Properties predicted by machine learning for known or invented materials:

1. amorphous Hf64Nb18B18 oxide: ML-r²SCAN (remark: a learned potential made the glass) dielectric constant κ (static) 17.0
2. a-In₀.₇₅Zr₀.₁₈Al₀.₀₇O₁.₁₃₇N₀.₃₀₂: ML-r²SCAN (remark: a learned potential made the glass) dielectric constant κ (static) 19.2